Estimates only: a machine-learned model predicted what each named method would give, and no value below is a calculation or measurement. Some random noise has been added.

The estimated HSE06 value of the pair binding energy (energy released on pairing) for neutral defects for As(O)–C(O) in ferroelectric orthorhombic HfO2 is 2.35 eV.
The work of separation (relaxed separated slabs minus the joined interface, per unit area, with the impurity on its preferred side) that estimated r2SCAN+rVV10 assigns to Cu(001) bonded to Si$_{2}$N$_{2}$O(010) with H at an areal density of 5.2 nm^-2 in between (remark: this method failed its lab check) is 1.12 J m-2.
The estimated HSE06 data give the pairing energy (neutral defects, positive means attraction) for substitutional beryllium on the germanium site next to scandium at an interstitial site in zinc-blende Si0.5Ge0.5 (F-43m, no. 216, modeled as an ordered alloy) as 2.3 eV.
System: an overlayer of Mo(110) on La$_{2}$SiO$_{5}$($\bar{1}$01) with Ti at 9.0 atoms per nm² at the buried interface (remark: this method failed a lab check: a work of adhesion's change between two substrates); functional: estimated r2SCAN+rVV10; work of separation after relaxation: 1.78 J m-2.
The complex binding energy (neutral defects, positive means attraction) that estimated HSE06 assigns to substitutional bismuth on the oxygen site next to substitutional scandium on the magnesium site in MgO (Fm$\bar{3}$m) is about 4.03 eV.
System: an interstitial Li atom at the interface of NbNi$_{3}$ (relaxed from COD 1522733) on Si(001) (remark: an idealized interface); functional: estimated r²SCAN; minimum segregation energy (interface minus semiconductor interior, at the most favourable site): about -1.1 eV.
The short answer is that the estimated HSE06 binding energy (positive if they attract) (between neutral defects) for a defect pair of interstitial Au and substitutional vanadium in Ge is 2.1 eV.
The estimated HSE06 number for the complex binding energy for neutral defects (isolated defects minus complex) of a Ta–O defect pair (Ta_i–O_i) in diamond cubic silicon is about 0.7 eV.
